Machine-learning estimates, not calculations

At the ML-predicted r2SCAN+rVV10 level, rhombohedral As(0001) covered by FeB-type ZrGe(110) shows a work of separation of 1.06 J/m2.

At the ML-predicted r2SCAN+rVV10 level, a Cd(0001)/BeO(10−10) (wurtzite structure) stack (remark: this method failed a lab check: a work of adhesion's change between two substrates) shows a work of separation of 0.39 J/m2.

According to ML-predicted r2SCAN+rVV10, orthorhombic Sr3Sn2O7(100) covered by orthorhombic Y3Ge5(001) (remark: this method failed a lab check: work of separation) has a work of separation of 0.63 J/m2.

At the ML-predicted r2SCAN+rVV10 level, tetragonal BaS3(001) covered by cubic BAs(100) shows a work of separation of 1.12 J/m2.